None of the values below was calculated or measured; each is a machine-learned estimate of what the named method would yield. Some random noise has been added.

The estimated r2SCAN result for the best-site segregation energy of the Mn_i defect at the boundary between Si(111) and a film of ScRu (remark: an idealized interface) is -2.42 eV.
Using estimated r2SCAN, we find that the segregation energy (dopant energy at the best interface site minus that inside the semiconductor) for C on the Si sublattice in the interfacial region of VGe2/Si(111) (remark: an idealized interface) is -1.1 eV.
The table lists the estimated r2SCAN interface segregation energy (lowest-energy interface site minus semiconductor bulk site) for one In atom in place of a host Si atom where Nb3Ge meets Si(001) (remark: an idealized interface) as -1.80 eV.
The entry for the RhSi (FeSi type)/Ge(001) interface with one Se atom in place of a host Ge atom (remark: an idealized interface) records the estimated r2SCAN solute segregation energy (energy with the dopant at its preferred interface site less that with it in the semiconductor) as -1.6 eV.
With the estimated r2SCAN functional, the segregation energy per dopant atom for a single Mg atom replacing Ge at the plane of contact between TiSi2 (C54) and Ge(001) (remark: an idealized interface) works out to about -1.9 eV.
Property: segregation energy (energy change on moving the dopant from inside the semiconductor to its most stable interface site); system: interstitial H located at the Si(001)/TiPt3 boundary (remark: an idealized interface); estimated r2SCAN value: about -0.7 eV.
Next is a single Sc interstitial at the boundary between Si(110) and a film of TaRh3 (remark: an idealized interface), where estimated r2SCAN puts the best-site segregation energy at -3.3 eV.
For reference, the estimated r2SCAN segregation energy (negative when the best interface site is more stable than a site inside the semiconductor) for the Ni_i defect at an interface site in the SrSi (relaxed from COD 1538529)/Ge(001) stack (remark: an idealized interface) is -2.1 eV.
Using estimated r2SCAN, we find that the interfacial segregation energy for Bi substituting for Si located at the Si(001)/NbC boundary (remark: an idealized interface) is -0.9 eV.
Question: For P on a host lattice site at the boundary between Si(111) and a film of V3Sn (remark: an idealized interface), what is the segregation energy in estimated r2SCAN? Answer: -1.3 eV.
For the Sb_Si substitutional defect at the interface of Si(110) with an overlayer of LaIr2 (remark: an idealized interface), the interfacial dopant segregation energy expected from estimated r2SCAN is -1.0 eV.
For the segregation energy (final minus initial energy as the dopant leaves the semiconductor interior for the best interface site) of an interstitial Ni atom at an interface site in the TaGe2/Si(001) stack (remark: an idealized interface), estimated r2SCAN yields -1.6 eV.
Estimated r2SCAN puts the segregation energy (final minus initial energy as the dopant leaves the semiconductor interior for the best interface site) for a substitutional Te atom at the buried interface of LaSe (relaxed from COD 1539378)-covered SiGe(001) (remark: an idealized interface) at -1.77 eV.
For the W_i defect at the boundary between Ge(001) and a film of Ru (remark: an idealized interface), the bulk-to-interface segregation energy at the estimated r2SCAN level of theory is -3.73 eV.
